* Zn<sub>19</sub>GeS<sub>19</sub> [#143]: ML-HSE06 hybrid DFT predicted band gap 2.00 eV